Compound; Space group; System; Theory; Remark; Result
monoclinic cobalt diarsenide; -; C-for-As substitution, in the growth limit that most favours this defect; ML-r2SCAN with HSE06 band edges; further charges may be stable; defect formation enthalpy with the Fermi energy at midgap 3.5 eV
CrCu on an a-ZrO2 substrate, interfacial oxygen 4.5 nm⁻²; -; -; ML-r²SCAN; "a learned potential made the glass; this method failed a lab check"; effective work function (EWF) 4.5 eV
Bi; C2/m; dilute Tb solute; ML-r2SCAN+rVV10; -; ΔH_sol (elemental solute reference) -1.3 eV
amorphous Cr73Si15Nb12 oxide; -; -; ML-r²SCAN; a learned potential made the glass; static relative permittivity 11